Rough figures, taken from calculations and perturbed at random.

The approximate hybrid DFT (HSE06) prediction for the site-energy difference ΔE (In0.5Al0.5P interior − In0.5Ga0.5P interior) of S in place of P at the interface of In0.5Al0.5P on In0.5Ga0.5P(001) (1.55×10¹⁴ per cm²) is about 0.06 eV.
The site-energy difference ΔE (Al0.5Ga0.5As interior − GaAs interior) obtained with approximate DFT (r2SCAN) for Si in place of Al or Ga at the interface of Al0.5Ga0.5As on GaAs(001) (1.56×10¹⁴ per cm²) is 0.2 eV.
Checked the approximate hybrid DFT (HSE06) relative solute energy in bulk Si0.75Ge0.25 (solute in bulk Si taken as zero) for beryllium occupying Ge or Si lattice sites at the interface of Si0.75Ge0.25 on (110)-oriented silicon (2D concentration of 1.19×10¹⁴ atoms per cm²) (remark: the alloy is an ordered stand-in) and got -0.40 eV.
[approximate DFT (r2SCAN)] The dopant energy in bulk Si relative to bulk Si0.75Ge0.25 for interstitial Cl at the Si/Si0.75Ge0.25(001) interface (2D concentration of 1.66×10¹⁴ atoms per cm²) (remark: the alloy is an ordered stand-in) is about -0.04 eV.
For gallium occupying Ge or Si lattice sites at the interface of Si0.75Ge0.25 on (001)-oriented silicon (2D concentration of 1.69×10¹⁴ atoms per cm²) (remark: the alloy is an ordered stand-in), the approximate hybrid DFT (HSE06) relative solute energy in bulk Si0.75Ge0.25 (solute in bulk Si taken as zero) is -0.25 eV.
Result for Zn incorporated on Ge or Si sites at the boundary between the Ge layer and the underlying Si(110) (2D concentration of 1.59×10¹⁴ atoms per cm²), approximate DFT (r2SCAN) level, partitioning energy (bulk Ge minus bulk Si): about -0.94 eV.
Within approximate hybrid DFT (HSE06), the partitioning energy (bulk Ge minus bulk Si) for B incorporated on Ge or Si sites at the boundary between the Ge layer and the underlying Si(111) (2D concentration of 1.95×10¹⁴ atoms per cm²) comes to -0.64 eV.
Next is Sb in place of As at the interface of Al0.5Ga0.5As on GaAs(001) (1.56×10¹⁴ per cm²), where approximate hybrid DFT (HSE06) puts the site-energy difference ΔE (Al0.5Ga0.5As interior − GaAs interior) at 0.12 eV.
Going by approximate DFT (r2SCAN), the site-energy difference ΔE (Al0.25Ga0.75N interior − GaN interior) for Cd_Al or Cd_Ga at the Al0.25Ga0.75N/GaN(0001) interface (2D concentration of 2.85×10¹⁴ atoms per cm²) should be about 0.0 eV.
The short answer is that the approximate hybrid DFT (HSE06) site-energy difference ΔE (In0.25Ga0.75As interior − GaAs interior) for Fe in place of Ga or In at the interface of In0.25Ga0.75As on GaAs(001) (1.56×10¹⁴ per cm²) is -0.14 eV.
Property: relative solute energy in bulk Si0.75Ge0.25 (solute in bulk Si taken as zero); system: interstitial bromine at the interface of Si0.75Ge0.25 grown on (001)-oriented silicon (2D concentration of 1.69×10¹⁴ atoms per cm²) (remark: the alloy is an ordered stand-in); approximate DFT (r2SCAN) value: about -0.20 eV.
Modelling boron occupying Ge or Si lattice sites at the interface of Si0.75Ge0.25 on (110)-oriented silicon (2D concentration of 1.19×10¹⁴ atoms per cm²) (remark: the alloy is an ordered stand-in) with approximate DFT (r2SCAN), one finds that the relative solute energy in bulk Si0.75Ge0.25 (solute in bulk Si taken as zero) is -0.1 eV.
